a-SiO2/a-HfO2 heterostructure with a ternary oxide interlayer of 75 cation% Ti and 25 cation% Ra; ML-r²SCAN (remark: a learned potential made the glass; this method failed a lab check; the HfO2 is largely crystalline); threshold shift: -0.479 V
SnScC(101) (P4/nmm); ML-r²SCAN+rVV10; surface energy: 1.18 J/m²
Tc3Be2Mn4C3 (R-3m); ML-r²SCAN; estimated band gap: 0.00 eV
amorphous 65.9HfO2-11.7Al2O3-22.3ZrO2 (mol%); ML-r²SCAN (remark: a learned potential made the glass); static dielectric constant: 18.2
titanium (Ti) (Pm-3n), dilute solid solution of bismuth; ML-r²SCAN; heat of solution from its element: -0.75 eV
Li2In6SnPt5 (Pmmm); ML-r²SCAN; resistivity at 300 K: 12.5 μΩ cm
Ti8CrS4 (R32), S migration by the vacancy mechanism, path: the easiest; ML-r²SCAN+rVV10 on a learned potential's paths; migration barrier: 2.41 eV
Sn2TeS (Pmc21), Al on Sn's site; an ML model of the study of a defect (r²SCAN+rVV10, against HSE06's band edges) (remark: further charges may be stable); defect's formation energy in mid-gap, under the growth that favours it: 1.44 eV
YPt2–InP(110) interface; ML-r²SCAN with HSE06 band edges (remark: this method failed a lab check); electron barrier: 0.22 eV
GaCsSiO4 (P63), Ga vacancy (VGa); ML-HSE (remark: further charges may be stable); transition level above valence band (0/-1): 2.16 eV
Pb7BiTi8O24 (P1); ML-B3LYP; energy of formation: -2.44 eV per atom
SnCa2S3 (Immm), neutral Ca vacancy (VCa), Ca-rich; ML-r²SCAN+rVV10; defect formation energy: 5.79 eV
MnMgP2O7 (C2); ML-r²SCAN+U; hole mass: 15.9 m_e
NaCl-type americium antimonide(110); ML-r²SCAN+rVV10; work function: 4.04 eV
Sr2Ag2Ba (I4/mmm); ML-r²SCAN; bulk modulus: 22.1 GPa
zinc (Zn) (P63/mmc), dilute solid solution of ruthenium; ML-r²SCAN; heat of solution from its element: 0.10 eV